Estimates from a network trained on simulations for known or invented materials (not first-principles results)

formula	space group	theory	reflectance at a wavelength of 650 nm [%]
Cu₃GaIn₃Zn₂	P3m1	ML-DFT-r2SCAN	80
Sc2Pd2Ag	C2/c	ML-DFT-r2SCAN	51
Ca₃Cu₆Si₂	Im-3m	ML-DFT-r2SCAN	58
Y5Pd6Si	Immm	ML-DFT-r2SCAN	58